GaZn (Pmma) was studied in ML-r²SCAN, where its elastic anisotropy index Aᵁ equals 1.1.

Mn3Nb2Ti (P4/mmm) was studied in ML-r²SCAN, where its elastic anisotropy index Aᵁ equals 0.9.